{"formula": "amorphous ZnO–GeO2–WO3–Ga2O3 (73.7 mol% ZnO, 18.2 mol% GeO2, 7.1 mol% WO3, 1 mol% Ga2O3)", "xc": "ML-r2SCAN+rVV10", "remark": "a learned potential made the glass", "density [g/cm³]": 5.53}
{"formula": "amorphous Nb2O5–HfO2–In2O3 (31.4 mol% Nb2O5, 54 mol% HfO2, 14.6 mol% In2O3)", "xc": "ML-r2SCAN+rVV10", "remark": "a learned potential made the glass", "density [g/cm³]": 6.62}
{"formula": "amorphous Hf0.73La0.18Si0.09O0.9N0.68", "xc": "ML-r2SCAN+rVV10", "remark": "a learned potential made the glass", "density [g/cm³]": 8.64}
{"formula": "amorphous Y0.56Al0.44O1.17N0.22", "xc": "ML-r2SCAN+rVV10", "remark": "a learned potential made the glass", "density [g/cm³]": 4.35}
{"formula": "amorphous GeO2–TiO2–ZrO2–La2O3 (58.3 mol% GeO2, 27.1 mol% TiO2, 10.4 mol% ZrO2, 4.2 mol% La2O3)", "xc": "ML-r2SCAN+rVV10", "remark": "a learned potential made the glass", "density [g/cm³]": 4.34}
{"formula": "amorphous Zn62Si38 (at.%)", "xc": "ML-r2SCAN", "remark": "a learned potential made the glass", "density [g/cm³]": 5.11}
{"formula": "amorphous SnO2–In2O3–Al2O3–ZnO (81.1 mol% SnO2, 8 mol% In2O3, 6.3 mol% Al2O3, 4.6 mol% ZnO)", "xc": "ML-r2SCAN+rVV10", "remark": "a learned potential made the glass", "density [g/cm³]": 6.34}
{"formula": "amorphous Ni50Ta25B15P10 (at.%)", "xc": "ML-r2SCAN", "remark": "a learned potential made the glass", "density [g/cm³]": 11.14}
{"formula": "amorphous Ge52Sb17Se31 (at.%)", "xc": "ML-r2SCAN+rVV10", "remark": "a learned potential made the glass", "density [g/cm³]": 5.17}
{"formula": "amorphous Ti50Hf30Li10Zr10", "xc": "ML-r2SCAN", "remark": "a learned potential made the glass", "density [g/cm³]": 7.67}
{"formula": "amorphous Nb45Si33Al17Pb5 oxide", "xc": "ML-r2SCAN+rVV10", "remark": "a learned potential made the glass", "density [g/cm³]": 3.58}
{"formula": "amorphous SiO2–In2O3 (77.3 mol% SiO2, 22.7 mol% In2O3)", "xc": "ML-r2SCAN+rVV10", "remark": "a learned potential made the glass", "density [g/cm³]": 3.84}
{"formula": "amorphous As10Te77Ga13", "xc": "ML-r2SCAN+rVV10", "remark": "a learned potential made the glass", "density [g/cm³]": 5.52}
{"formula": "amorphous Al80Si11Hf5W4 oxide", "xc": "ML-r2SCAN+rVV10", "remark": "a learned potential made the glass", "density [g/cm³]": 3.77}
{"formula": "amorphous Al2O3–Ta2O5–ZrO2 (70.3 mol% Al2O3, 9.9 mol% Ta2O5, 19.8 mol% ZrO2)", "xc": "ML-r2SCAN+rVV10", "remark": "a learned potential made the glass", "density [g/cm³]": 4.29}
{"formula": "amorphous Te7Se93 (at.%)", "xc": "ML-r2SCAN+rVV10", "remark": "a learned potential made the glass", "density [g/cm³]": 4.32}
{"formula": "amorphous Y2O3–Ga2O3–SiO2 (40 mol% Y2O3, 20 mol% Ga2O3, 40 mol% SiO2)", "xc": "ML-r2SCAN+rVV10", "remark": "a learned potential made the glass", "density [g/cm³]": 4.53}
{"formula": "amorphous Si64Pb25Ge11 oxide", "xc": "ML-r2SCAN+rVV10", "remark": "a learned potential made the glass", "density [g/cm³]": 4.05}
{"formula": "amorphous Y2O3–SrO (72.4 mol% Y2O3, 27.6 mol% SrO)", "xc": "ML-r2SCAN+rVV10", "remark": "a learned potential made the glass", "density [g/cm³]": 4.93}
{"formula": "amorphous Ga25Sb4Se36Te35", "xc": "ML-r2SCAN+rVV10", "remark": "a learned potential made the glass", "density [g/cm³]": 5.14}
{"formula": "amorphous Ta2O5–HfO2–ZrO2 (36.1 mol% Ta2O5, 40.8 mol% HfO2, 23.1 mol% ZrO2)", "xc": "ML-r2SCAN+rVV10", "remark": "a learned potential made the glass", "density [g/cm³]": 7.87}
{"formula": "amorphous HfO2-TiO2-SiO2 (molar ratio 49:32:19)", "xc": "ML-r2SCAN+rVV10", "remark": "a learned potential made the glass", "density [g/cm³]": 6.34}
{"formula": "amorphous Si71K15P14 oxide", "xc": "ML-r2SCAN+rVV10", "remark": "a learned potential made the glass", "density [g/cm³]": 2.26}
{"formula": "amorphous SiO2–B2O3–La2O3–CaO (76.2 mol% SiO2, 16.1 mol% B2O3, 3 mol% La2O3, 4.8 mol% CaO)", "xc": "ML-r2SCAN+rVV10", "remark": "a learned potential made the glass", "density [g/cm³]": 2.40}